Estimates, from a fitted model

For each compound: ML-estimated zero-frequency dielectric constant; ML-estimated band gap [eV]; ML-estimated linear thermal expansion coefficient [10⁻⁶/K]; ML-estimated melting temperature T_m [K]
Ca1 Nb4 O11, 40.7 3.71 6.4 1800
Nd4TiSe4O4, 28.8 0.41 12.6 1800
Al2 Ba3 Cl2 O5, 10.7 5.64 14.2 1700
S3 Sc1 Sm1, 21.4 1.98 11.8 1800
Br5 Cs2 Ho1, 7.1 5.31 35.6 1000
C1 K1 Sb1 Te1 (space group #57), 10.5 1.67 28.0 770
Ba3 O7 Ru2, 27.6 0.23 12.6 1700
F7 I3 Sn5, 22.1 3.17 25.4 580
Ca2ZnSn2O7 (space group P-421m), 16.8 4.18 10.1 1800
Mg0.2Sr0.8WO4, 10.4 4.34 10.9 1600
Ge$_{0.1}$P$_{0.9}$, 11.9 1.25 11.1 860
O3 Y1 (space group #12), 10.3 4.41 13.0 1600
Hf0.67Zr0.33SiO4, 11.2 7.11 3.2 2200
Al2 Br3 F11 Tl2 Zn3, 9.2 5.01 17.8 880
Ge3 La3 Nb3 O24 Pr4, 21.1 3.86 8.3 1900
Mg3 O8 Ta2, 11.2 5.08 8.7 2000
Sr2Pt(SiO4)2, 7.9 3.00 9.9 1800
LuF2.76Cl0.24 (space group Pnma), 10.4 8.44 16.9 1500
Mg1 O8 Ta2 Ti1, 27.5 3.70 5.9 1900
Mg1 O4 Sm2, 21.9 5.15 10.9 2300
GdReSiMoO10, 9.1 3.04 6.5 1300
As2 Be1 Si1, 10.6 1.70 5.3 1700
PbTi0.4Sn0.6O3, 690 3.26 9.2 1500
YbCrO2.85Te0.15, 19.8 1.98 8.4 2100